Q: What does ML-r2SCAN + SOC give for PrAlO3 (Pm-3m)?
A: The conduction band spin splitting parameter α_c is 0.0000 eV Å.

Q: What does ML-r2SCAN + SOC give for FrGaH3 (C2/m)?
A: The conduction band spin splitting parameter α_c is 0.0000 eV Å.

Task: estimate the ML-r2SCAN + SOC result for ZnVO3Cl (Pnma).
Answer: conduction band spin splitting parameter α_c 0.0000 eV Å

Q: What does ML-r2SCAN + SOC give for Na2TiSi6O15 (P-1)?
A: The conduction band spin splitting parameter α_c is 0.0000 eV Å.

Task: estimate the ML-r2SCAN + SOC result for PrCdAsSe (R-3m).
Answer: conduction band spin splitting parameter α_c 0.0000 eV Å

Task: estimate the ML-r2SCAN + SOC result for K6RaBr8 (Fm-3m).
Answer: conduction band spin splitting parameter α_c 0.0000 eV Å

Task: estimate the ML-r2SCAN + SOC result for Y6Sc2Se9S3 (R-3).
Answer: conduction band spin splitting parameter α_c 0.0000 eV Å

Task: estimate the ML-r2SCAN + SOC result for C14H21NO4 (P-1).
Answer: conduction band spin splitting parameter α_c 0.0000 eV Å

Q: What does ML-r2SCAN + SOC give for Ag2AlSbTe4 (I-4)?
A: The conduction band spin splitting parameter α_c is 0.3856 eV Å.

Task: estimate the ML-r2SCAN + SOC result for Ba2CaLa2PbO8 (I4/mmm).
Answer: conduction band spin splitting parameter α_c 0.0000 eV Å

Task: estimate the ML-r2SCAN + SOC result for NaLiMgSn (F-43m).
Answer: conduction band spin splitting parameter α_c 0.0961 eV Å

Task: estimate the ML-r2SCAN + SOC result for Rb3AsF6 (P21/c).
Answer: conduction band spin splitting parameter α_c 0.0000 eV Å

Q: What does ML-r2SCAN + SOC give for Hg3S2Cl2 (I213)?
A: The conduction band spin splitting parameter α_c is 0.0760 eV Å.

Task: estimate the ML-r2SCAN + SOC result for Hf6C3N8F24 (Cmmm).
Answer: conduction band spin splitting parameter α_c 0.0000 eV Å

Task: estimate the ML-r2SCAN + SOC result for C10H18O4 (P-1).
Answer: conduction band spin splitting parameter α_c 0.0000 eV Å

Task: estimate the ML-r2SCAN + SOC result for P18H14N4 (P-1).
Answer: conduction band spin splitting parameter α_c 0.0000 eV Å

Q: What does ML-r2SCAN + SOC give for MgH2Cl2 (P21212)?
A: The conduction band spin splitting parameter α_c is 0.0697 eV Å.

Q: What does ML-r2SCAN + SOC give for FrP4O6Br (P6/mmm)?
A: The conduction band spin splitting parameter α_c is 0.0000 eV Å.

Task: estimate the ML-r2SCAN + SOC result for Ag2BiInS4 (Pmn21).
Answer: conduction band spin splitting parameter α_c 0.3775 eV Å

Task: estimate the ML-r2SCAN + SOC result for RbTl2GaF6 (P2/c).
Answer: conduction band spin splitting parameter α_c 0.0000 eV Å

Task: estimate the ML-r2SCAN + SOC result for MgBe4S5 (I-4).
Answer: conduction band spin splitting parameter α_c 0.0413 eV Å

Task: estimate the ML-r2SCAN + SOC result for KLaTi2O6 (C2/c).
Answer: conduction band spin splitting parameter α_c 0.0000 eV Å

Task: estimate the ML-r2SCAN + SOC result for Lu2UO6 (Immm).
Answer: conduction band spin splitting parameter α_c 0.0000 eV Å

Q: What does ML-r2SCAN + SOC give for MgZr2NbO3N3 (C2/m)?
A: The conduction band spin splitting parameter α_c is 0.0000 eV Å.

Q: What does ML-r2SCAN + SOC give for SrMgSe2 (Pnma)?
A: The conduction band spin splitting parameter α_c is 0.0000 eV Å.

Q: What does ML-r2SCAN + SOC give for KAl(CO3)2 (R-3)?
A: The conduction band spin splitting parameter α_c is 0.0000 eV Å.

Q: What does ML-r2SCAN + SOC give for Ge8Te7S (P-1)?
A: The conduction band spin splitting parameter α_c is 0.0000 eV Å.

Q: What does ML-r2SCAN + SOC give for Na2CaPdBr8 (P2/m)?
A: The conduction band spin splitting parameter α_c is 0.0000 eV Å.

Q: What does ML-r2SCAN + SOC give for In3Te4Br (Pna21)?
A: The conduction band spin splitting parameter α_c is 0.2934 eV Å.

Task: estimate the ML-r2SCAN + SOC result for ZnSnPb2O6 (C2/c).
Answer: conduction band spin splitting parameter α_c 0.0000 eV Å

Q: What does ML-r2SCAN + SOC give for Ca3Ge3SeO14 (P1)?
A: The conduction band spin splitting parameter α_c is 0.0469 eV Å.

Task: estimate the ML-r2SCAN + SOC result for Tl2BrCl3 (C2/m).
Answer: conduction band spin splitting parameter α_c 0.0000 eV Å